# Machine-learning estimates for known or invented materials (not first-principles results)

* BaSc4Ag5TeRu4 [I4mm]: ML-r²SCAN plasma frequency 3.15 eV